In0.4375Ga0.5625As0.6875P0.3125/Ga0.5625In0.4375P heterojunction, strained to GaAs (001) by ML-HSE06 + SOC (remark: this method failed a lab check) -> valence band offset ΔEv (positive if lower in In0.4375Ga0.5625P) 0.46 eV
Mg2TeS (I-42d) by ML-DFT (r2SCAN) -> isotopically pure average lattice thermal conductivity at 300 K (r2SCAN, BTE) 9.3 W/(m K)
TeSe5 (C2), Br_Se defect by ML-hybrid DFT (HSE06) (remark: further charges may be stable) -> acceptor ionization energy (-1/0) 1.01 eV
InGaTe3 (Cc) by ML-r²SCAN+rVV10 (remark: without LO-TO splitting) -> top zone-centre optical mode 225 cm-1
Ca5Ru3O11 (P-1) by ML-DFT (r2SCAN) -> ε_inf 8.3
Cd0.125Zn0.875O/In0.1875Al0.8125N on GaN(0001) by ML-HSE06 + SOC (remark: this method failed a lab check) -> conduction band offset ΔEc (positive if lower in Cd0.125Zn0.875O) 1.02 eV
C2/c Nb2O5(100) on Fm-3m BaF2(111) by ML-r²SCAN+rVV10 (remark: this method failed a lab check) -> work of separation W_sep 0.81 J/m2
InGa7Se20 (Cm) by ML-DFT (r2SCAN) -> r2SCAN-calculated ε_inf 8.5